Estimated by a model fitted to DFT

According to ML-predicted HSE06, the Sn-on-Hf substitution immediately neighbouring Lu occupying one Hf site in monoclinic HfO2 has a Fermi-level-dependent binding energy at mid-gap of 0.06 eV.

At the estimated HSE06 level, the nearest-neighbour configuration of the H_i defect and the K-on-Al substitution in θ-Al2O3 shows a binding energy (positive if they attract) (K_Al(0) + H_i(+1) → K_Al–H_i(+1)) of 1.07 eV.

According to ML-estimated HSE06, a Zn_C substitution beside Ga on the Si site in 4H-SiC (P63mc) (remark: shallow levels aren't counted) has a (0/-1) level measured from the valence band maximum of 1.37 eV.

According to surrogate HSE06, interstitial Cl with a single H interstitial as its nearest neighbour in wurtzite AlN (remark: shallow levels aren't counted) has a 0/-2 ionization level above the VBM of 4.13 eV.